ML-r2SCAN with HSE06 band edges gives a N atom occupying a S lattice site (NS) in monoclinic IrPS in P2₁/c (in the growth regime where the defect forms most readily) (remark: further charges may be stable) a formation energy with Fermi level at valence band top (charge 0) of 3.32 eV.

ML-r2SCAN+rVV10 with HSE06 band edges predicts that H at an interstitial site (Hᵢ) in monoclinic S₆TeZr₂ in C2/m (in the growth regime where the defect forms most readily) (remark: further charges may be stable) has a formation energy with Fermi level at valence band top (charge 0) of 1.41 eV.

ML-r2SCAN with HSE06 band edges gives a Ni atom occupying an Ag lattice site (NiAg) in monoclinic Ag₂Al₂O₃Se in C2 (in the growth regime where the defect forms most readily) (remark: further charges may be stable) a formation energy with Fermi level at valence band top (charge 0) of 1.11 eV.

ML-r2SCAN+rVV10 with HSE06 band edges predicts that Se on O's site in MoSeO in P-6m2 (in the growth that favours it most) (remark: further charges may be stable) has a formation energy with Fermi level at valence band top (charge 0) of 1.03 eV.

ML-r2SCAN+rVV10 with HSE06 band edges predicts that a Ti atom occupying a Dy lattice site (TiDy) in orthorhombic CuDyPbSe₃ in Pnma (in the growth regime where the defect forms most readily) (remark: further charges may be stable) has a formation energy with Fermi level at valence band top (charge 0) of 0.75 eV.

ML-r2SCAN+rVV10 with HSE06 band edges predicts that a Br atom occupying a Te lattice site (BrTe) in monoclinic In₃PTe₃ in Cc (in the growth regime where the defect forms most readily) (remark: further charges may be stable) has a formation energy with Fermi level at valence band top (charge 0) of 0.67 eV.

ML-r2SCAN+rVV10 with HSE06 band edges gives a Ni atom occupying a Mg lattice site (NiMg) in cubic Cd₃MgSe₄ in P4̄3m (in the growth regime where the defect forms most readily) (remark: further charges may be stable) a formation energy with Fermi level at valence band top (charge 0) of 0.58 eV.

ML-r2SCAN with HSE06 band edges gives In vacancy in In3AsO4 in P63 (in the growth that favours it most) (remark: further charges may be stable) a formation energy with Fermi level at valence band top (charge 0) of 0.80 eV.

ML-r2SCAN+rVV10 with HSE06 band edges gives Fe on Mg's site in HgMg7Se8 in F-43m (in the growth that favours it most) (remark: further charges may be stable) a formation energy with Fermi level at valence band top (charge 0) of 0.41 eV.

ML-r2SCAN+rVV10 with HSE06 band edges gives a C atom occupying an As lattice site (CAs) in cubic As₄Se₈Si in F4̄3m (in the growth regime where the defect forms most readily) (remark: further charges may be stable) a formation energy with Fermi level at valence band top (charge 0) of 2.62 eV.

ML-r2SCAN with HSE06 band edges predicts that interstitial Te (Teᵢ) in triclinic Bi₂CaTe₄ in P1̄ (in the growth regime where the defect forms most readily) (remark: further charges may be stable) has a formation energy with Fermi level at valence band top (charge 0) of 1.39 eV.

ML-r2SCAN with HSE06 band edges gives a La atom occupying a Ca lattice site (LaCa) in orthorhombic Be₃CaO₄ in Pmn2₁ (in the growth regime where the defect forms most readily) (remark: further charges may be stable) a formation energy with Fermi level at valence band top (charge 0) of 2.21 eV.

ML-r2SCAN with HSE06 band edges predicts that a Hf atom occupying a Zr lattice site (HfZr) in tetragonal zirconium germanate (ZrGeO₄) in I4₁/a (in the growth regime where the defect forms most readily) (remark: further charges may be stable) has a formation energy with Fermi level at valence band top (charge 0) of 0.27 eV.

ML-r2SCAN+rVV10 with HSE06 band edges predicts that a Mn atom occupying a Sc lattice site (MnSc) in orthorhombic GaSc₃Te₆ in Cmc2₁ (in the growth regime where the defect forms most readily) (remark: further charges may be stable) has a formation energy with Fermi level at valence band top (charge 0) of 0.48 eV.

ML-r2SCAN with HSE06 band edges predicts that a vanadium atom occupying an Y lattice site in triclinic SScSeTe₂Y in P1 (in the growth regime where the defect forms most readily) (remark: further charges may be stable) has a formation energy with Fermi level at valence band top (charge 0) of 1.04 eV.

ML-r2SCAN+rVV10 with HSE06 band edges predicts that N on O's site in SnPO3F in P21/c (in the growth that favours it most) (remark: further charges may be stable) has a formation energy with Fermi level at valence band top (charge 0) of 2.05 eV.

ML-r2SCAN with HSE06 band edges predicts that a Sb antisite on the Se site (SbSe) in monoclinic NaSbSe₂ in C2/c (in the growth regime where the defect forms most readily) (remark: further charges may be stable) has a formation energy with Fermi level at valence band top (charge 0) of 1.32 eV.

ML-r2SCAN with HSE06 band edges predicts that a F atom occupying an O lattice site (FO) in triclinic Al₂BaO₁₄P₄ in P1̄ (in the growth regime where the defect forms most readily) (remark: further charges may be stable) has a formation energy with Fermi level at valence band top (charge 0) of 2.33 eV.

ML-r2SCAN+rVV10 with HSE06 band edges predicts that a Mg atom occupying an Al lattice site (MgAl) in rhombohedral AlAsCdSe in R3m (in the growth regime where the defect forms most readily) (remark: further charges may be stable) has a formation energy with Fermi level at valence band top (charge 0) of 1.84 eV.

ML-r2SCAN with HSE06 band edges predicts that an As atom occupying a S lattice site (AsS) in orthorhombic Bi₄Cu₄S₉ in Pnma (in the growth regime where the defect forms most readily) (remark: further charges may be stable) has a formation energy with Fermi level at valence band top (charge 0) of 1.23 eV.

ML-r2SCAN+rVV10 with HSE06 band edges predicts that a Nb atom occupying a Te lattice site (NbTe) in orthorhombic BaS₃Te in Pnma (in the growth regime where the defect forms most readily) (remark: further charges may be stable) has a formation energy with Fermi level at valence band top (charge 0) of 2.09 eV.

ML-r2SCAN with HSE06 band edges predicts that La on Sr's site in BaSr3F8 in Pm-3m (in the growth that favours it most) (remark: further charges may be stable) has a formation energy with Fermi level at valence band top (charge 0) of 1.14 eV.

ML-r2SCAN+rVV10 with HSE06 band edges predicts that a Cl atom occupying a Se lattice site (ClSe) in monoclinic As₃SbSe₆ in P2₁/m (in the growth regime where the defect forms most readily) (remark: further charges may be stable) has a formation energy with Fermi level at valence band top (charge 0) of 0.91 eV.

ML-r2SCAN+rVV10 with HSE06 band edges predicts that Er on Sb's site in B3Sb8P7O34 in P21/m (in the growth that favours it most) (remark: further charges may be stable) has a formation energy with Fermi level at valence band top (charge 0) of 0.74 eV.

ML-r2SCAN with HSE06 band edges gives a Sr atom occupying a Ba lattice site (SrBa) in orthorhombic Ba₃CaSi₂ in Ibam (in the growth regime where the defect forms most readily) (remark: further charges may be stable) a formation energy with Fermi level at valence band top (charge 0) of 0.03 eV.

ML-r2SCAN with HSE06 band edges gives the Hf vacancy (VHf) in monoclinic Hf₁₂O₃₂PbTh₃ in P2₁/c (in the growth regime where the defect forms most readily) (remark: further charges may be stable) a formation energy with Fermi level at valence band top (charge 0) of 6.69 eV.

ML-r2SCAN+rVV10 with HSE06 band edges gives a La atom occupying a Hg lattice site (LaHg) in monoclinic Cu₂HgSe₂SiTe₂ in C2 (in the growth regime where the defect forms most readily) (remark: further charges may be stable) a formation energy with Fermi level at valence band top (charge 0) of 2.25 eV.

ML-r2SCAN with HSE06 band edges gives La on Cd's site in Cu2CdGeSe2S2 in Fmm2 (in the growth that favours it most) (remark: further charges may be stable) a formation energy with Fermi level at valence band top (charge 0) of 2.02 eV.

ML-r2SCAN with HSE06 band edges gives a Cl atom occupying a S lattice site (ClS) in orthorhombic NdPS in Pnma (in the growth regime where the defect forms most readily) (remark: further charges may be stable) a formation energy with Fermi level at valence band top (charge 0) of 0.16 eV.

ML-r2SCAN with HSE06 band edges gives interstitial H in RbNbLa2O6 in Pmn21 (in the growth that favours it most) (remark: further charges may be stable) a formation energy with Fermi level at valence band top (charge 0) of 1.87 eV.

ML-r2SCAN+rVV10 with HSE06 band edges predicts that Si on Sb's site in GaSb in P63mc (in the growth that favours it most) (remark: further charges may be stable) has a formation energy with Fermi level at valence band top (charge 0) of 0.59 eV.

ML-r2SCAN with HSE06 band edges gives N on Te's site in Bi2Te3 in C2/m (in the growth that favours it most) (remark: further charges may be stable) a formation energy with Fermi level at valence band top (charge 0) of 3.47 eV.